# Neural-network predictions for possibly hypothetical materials (not first-principles results)

Calculations on BeTlZn3CrS6 (C2/c) with ML-r²SCAN+rVV10, quasi-harmonic to first order yield a mean linear thermal expansion coefficient at 300 K from r2SCAN of 9.7 ppm/K.
With ML-r2SCAN, we obtain for a dilute Rh solute in Nb (P63/mmc) a solution enthalpy referenced to the pure solute element of -1.08 eV.
With ML-r²SCAN+rVV10, we obtain for Mg8ScZn2CrNi2S14 (Amm2) a shear modulus of 38.2 GPa.
Calculations on cobalt-carbon-hydrogen glass (8 at.% Co, 63 at.% C and 29 at.% H, 1.626 g/cc) with ML-r²SCAN+rVV10 (remark: a learned potential made the glass) yield a Young modulus of 87 GPa.
With ML-HSE06, we obtain for LiSr4Hf4N8F (P4nc) an ε∞ of 5.54.
Calculations on Li3Sn2NpS6 (C2/m) with ML-r2SCAN yield an estimated band gap Eg of 0.00 eV.
With ML-r²SCAN+rVV10 with HSE06 band edges, we obtain for the NiSi2 (110)/single-layer HfS2 contact (remark: this method failed a lab check) a φBn of 0.32 eV.
Calculations on the interface between PtGa2 and ZnO (000-1) with ML-r²SCAN with HSE06 band edges (remark: this method failed a lab check) yield a φBn of 0.18 eV.
With ML-r2SCAN, we obtain for Cs2GeOSeS (C2/m) an ε∞ of 3.26.
With ML-r2SCAN, we obtain for Zr3ScV8Pd36 (P4/mmm) an E_form of -0.48 eV atom⁻¹.
Calculations on Ba2TiO4 (Pnma) with ML-r2SCAN yield a mh of 4.7 m₀.
With ML-r²SCAN+rVV10 with HSE06 band edges, we obtain for Ag (001) on a CuAlO2 (01−12) substrate a φBn of 1.45 eV.
Calculations on NiPdB(101) (Pmn21) with ML-PBEsol yield a work function of 5.04 eV.
Calculations on Mn3Pt (P-4m2) with ML-r2SCAN yield a direction-averaged coefficient of linear thermal expansion (CLTE) at 300 K of 12.9 ppm/K.
With ML-r²SCAN+rVV10 with HSE06 band edges, we obtain for the Ca2Si (011) [Pnma]/SiC (110) [F-43m] heterojunction a valence band offset ΔEv (positive if lower in SiC) of 1.53 eV.
Calculations on Pt (111) [Fm-3m]/KNdS2 (0001) [R-3m] with ML-r²SCAN+rVV10 with HSE06 band edges (remark: this method failed a lab check; 4f levels left out) yield a φBn of 2.86 eV.
Calculations on the amorphous SiO2/HfO2 interface with 3.6×10¹⁴ cations per cm² (50% B, 50% Nb) added as an oxide layer with ML-r2SCAN (remark: a learned potential made the glass; this method failed a lab check; the HfO2 is largely crystalline) yield a Vth change of -0.192 V.
Calculations on LiSnSe2(201) (Cm) with ML-r²SCAN+rVV10 yield an E_surf of 0.36 J m-2.
Calculations on SrRh3As2 (C2/m) with ML-r2SCAN yield a plasma energy ħω_p of 2.39 eV.
With ML-r²SCAN, quasi-harmonic to first order, we obtain for GaTi2N3 (P-3m1) a mean linear thermal expansion coefficient at 300 K from r2SCAN of 11.4 ppm/K.
Calculations on AgBi5S8 (F-43m) with ML-HSE06 yield an estimated band gap Eg of 1.81 eV.
With ML-r²SCAN+U, we obtain for Sr2NbVO6 (I4/m) a bulk modulus K of 173 GPa.
Calculations on Pd4S (100) [P-421c]/FeGa3 (111) [P42/mnm] with ML-r²SCAN+rVV10 with HSE06 band edges (remark: this method failed a lab check) yield a φBn of 0.39 eV.
Calculations on the Ga0.875In0.125As/InP heterojunction (substrate: GaAs(001)) with ML-HSE06+SOC (remark: this method failed a lab check) yield a valence band offset ΔEv (positive if lower in InP) of 0.34 eV.